Machine-learning estimates, not calculations

Si (silicon), (Zn<sub>Si</sub>–N<sub>i</sub>) defect complex
functional: estimated HSE06
binding energy of the complex for Zn<sub>Si</sub><sup>×</sup> + N<sub>i</sub><sup>•</sup> -> (Zn<sub>Si</sub>–N<sub>i</sub>)<sup>•</sup> (energy cost of separating the pair): 1.51 eV

AlN (aluminum nitride), (As<sub>N</sub>–W<sub>Al</sub>) defect complex
functional: surrogate HSE06
binding energy of the complex for As<sub>N</sub><sup>×</sup> + W<sub>Al</sub>′′ -> (As<sub>N</sub>–W<sub>Al</sub>)′′ (energy cost of separating the pair): 1.23 eV

molybdenite (molybdenum(IV) sulfide) (P6<sub>3</sub>/mmc), (W<sub>Mo</sub>–Mn<sub>i</sub>) defect complex
functional: estimated HSE06
binding energy of the complex for neutral defects (energy cost of separating the pair): 0.05 eV

monoclinic gallia, (Y<sub>Ga</sub>–Cu<sub>i</sub>) defect complex
functional: surrogate HSE06
binding energy of the complex for Y<sub>Ga</sub><sup>×</sup> + Cu<sub>i</sub>′ -> (Y<sub>Ga</sub>–Cu<sub>i</sub>)′ (energy cost of separating the pair): 0.39 eV

GaN (gallium(III) nitride), (As<sub>Ga</sub>–C<sub>Ga</sub>) defect complex
functional: surrogate HSE06
binding energy of the complex for Fermi energy at the conduction band edge (energy cost of separating the pair): 1.33 eV

HfZrO4 (Pc), As on O's site next to interstitial H, an ordered alloy
functional: surrogate HSE06
binding energy of the complex for As<sub>O</sub>′ + H<sub>i</sub><sup>•</sup> -> (As<sub>O</sub>–H<sub>i</sub>)<sup>×</sup> (energy cost of separating the pair): 0.68 eV

zinc blende SiGe, (Al<sub>Si</sub>–In<sub>Ge</sub>) defect complex, ordered alloy structure
functional: estimated HSE06
binding energy of the complex for Al<sub>Si</sub>′ + In<sub>Ge</sub>′ -> (Al<sub>Si</sub>–In<sub>Ge</sub>)′′ (energy cost of separating the pair): -0.59 eV

rhombohedral LaAlO3 (R-3c), Be on La's site next to Ti on Al's site
functional: ML-HSE06
binding energy of the complex for Be<sub>La</sub>′ + Ti<sub>Al</sub><sup>•</sup> -> (Be<sub>La</sub>–Ti<sub>Al</sub>)<sup>×</sup> (energy cost of separating the pair): 0.5 eV

C (carbon) (Fd-3m), (B<sub>C</sub>–Cu<sub>i</sub>) defect complex
functional: ML-estimated HSE06
binding energy of the complex for neutral defects (energy cost of separating the pair): 5.08 eV

ferroelectric orthorhombic hafnium dioxide, (Al<sub>Hf</sub>–Sr<sub>Hf</sub>) defect complex
functional: estimated HSE06
binding energy of the complex for Al<sub>Hf</sub>′ + Sr<sub>Hf</sub><sup>×</sup> -> (Al<sub>Hf</sub>–Sr<sub>Hf</sub>)′ (energy cost of separating the pair): 1.49 eV

baddeleyite (zirconium oxide), (C<sub>O</sub>–S<sub>O</sub>) defect complex
functional: surrogate HSE06
binding energy of the complex for C<sub>O</sub><sup>••</sup> + S<sub>O</sub><sup>×</sup> -> (C<sub>O</sub>–S<sub>O</sub>)<sup>••</sup> (energy cost of separating the pair): 1.52 eV

AlAs (aluminum arsenide), (C<sub>As</sub>–Ca<sub>Al</sub>) defect complex
functional: estimated HSE06
binding energy of the complex for C<sub>As</sub>′ + Ca<sub>Al</sub>′ -> (C<sub>As</sub>–Ca<sub>Al</sub>)′′ (energy cost of separating the pair): -0.17 eV